* Sr2Si7Ge4Ir8 (P4mm): ML-PBEsol bulk resistivity at room temperature 32.2 μΩ·cm